Estimates, from a fitted model

# ML-estimated elastic stiffness c_11 [gigapascals]; ML-estimated volume per atom [Å³]
Ba2B3F11 = 60 13.41
Al0.8Co6.32Mo0.0704W0.8096 = 282 11.58
Mo0.72W0.28 = 479 15.62
ZnAg4 = 121 16.49
Nb3.51Ge0.49 = 272 17.69
nickel metaphosphate = 163 11.40
Sn0.8Ge0.2 = 79 30.1
CsGaF4 = 63 16.83